Learned estimates of DFT results for materials that may not exist (not first-principles results).

We ran ML-r2SCAN+rVV10 on P63/mmc Mg(0001) on P4/nmm BiOCl(001) (remark: this method failed a lab check) and found that its work of separation is 0.28 J/m².
When P63/mmc MoSe2(0001) on Fddd BaAu2P4(001) is calculated with ML-r2SCAN+rVV10 (remark: this method failed a lab check), the work of separation is 0.35 J/m².
When P4mm PbTiO3(100) on Cmc21 BaZnF4(010) is calculated with ML-r2SCAN+rVV10 (remark: this method failed a lab check), the work of separation is 0.92 J/m².
When tetragonal MgH<sub>2</sub> (101) covered by hexagonal Zr<sub>5</sub>Al<sub>3</sub>C (10-11) is calculated with ML-r2SCAN+rVV10 (remark: this method failed a lab check), the work of separation is 1.66 J/m².
When tetragonal In<sub>2</sub>S<sub>3</sub> (001) covered by orthorhombic Ti<sub>3</sub>B<sub>4</sub> (001) is calculated with ML-r2SCAN+rVV10 (remark: this method failed a lab check), the work of separation is 2.40 J/m².
When orthorhombic Ca<sub>3</sub>AsN (100) covered by cubic RbMnF<sub>3</sub> (100) is calculated with ML-r2SCAN+rVV10 (remark: this method failed a lab check), the work of separation is 1.74 J/m².
We ran ML-r2SCAN+rVV10 on cubic Ge (111) covered by orthorhombic BiF<sub>3</sub> (101) (remark: this method failed a lab check) and found that its work of separation is 0.87 J/m².
When tetragonal CuInSe<sub>2</sub> (101) covered by W (100) [Im-3m], lattice match 3 is calculated with ML-r2SCAN+rVV10 (remark: this method failed a lab check), the work of separation is 2.92 J/m².
When HfO<sub>2</sub> (100) [Pca2<sub>1</sub>] covered by orthorhombic ZnSiN<sub>2</sub> (100), lattice match 4 is calculated with ML-r2SCAN+rVV10 (remark: this method failed a lab check), the work of separation is 3.17 J/m².
When hexagonal Li<sub>3</sub>P (0001) covered by cubic Mo (111), lattice match 2 is calculated with ML-r2SCAN+rVV10 (remark: this method failed a lab check), the work of separation is 1.98 J/m².
When orthorhombic YAlO<sub>3</sub> (001) covered by cubic Cs<sub>2</sub>GeF<sub>6</sub> (110) is calculated with ML-r2SCAN+rVV10 (remark: this method failed a lab check), the work of separation is 0.72 J/m².
We ran ML-r2SCAN+rVV10 on orthorhombic CoAsS (010) covered by cubic PbS (100) (remark: this method failed a lab check) and found that its work of separation is 0.68 J/m².
We ran ML-r2SCAN+rVV10 on tetragonal BaTiO<sub>3</sub> (110) covered by tetragonal NbAs (001), lattice match 2 (remark: this method failed a lab check) and found that its work of separation is 2.27 J/m².
When cubic NbN (100) covered by tetragonal Pt<sub>2</sub>Si (101) is calculated with ML-r2SCAN+rVV10 (remark: this method failed a lab check), the work of separation is 1.96 J/m².
When Pm-3m YPd3(110) on Pnma MgB4(100) is calculated with ML-r2SCAN+rVV10 (remark: this method failed a lab check), the work of separation is 2.66 J/m².
We ran ML-r2SCAN+rVV10 on orthorhombic BiTaO<sub>4</sub> (010) covered by cubic Hg<sub>3</sub>S<sub>2</sub>Cl<sub>2</sub> (100) (remark: this method failed a lab check) and found that its work of separation is 0.61 J/m².